Estimates, from a fitted model

# ML-estimated bandgap [eV]; ML-estimated Debye temperature [K]
Tl3Sb0.98As0.02S3 = 1.8 122
HoZnNO = 2.9 405
Tl1.85Rb0.15Se3 = 1.2 126
B0.7Al0.3P = 2.1 760
Ti0.3O0.7 = 3.0 734
SrBi2O4 = 3.1 201
ErRh0.99Tl0.01O3 = 1.8 417
Ca0.5Sr0.5FeSi2O6 = 3.2 543